Surrogate-model predictions

ML-HSE06 predicts that the complex formed by silicon substituting for aluminum and an interstitial chromium atom (Si$_{Al}$–Cr$_{i}$) in wurtzite aluminum nitride (P6$_3$mc, No. 186) has an association energy for (Si$_{Al}$–Cr$_{i}$)$^{0}$ from Si$_{Al}^{+}$ + Cr$_{i}^{-}$ (positive means attraction) of 1.17 eV.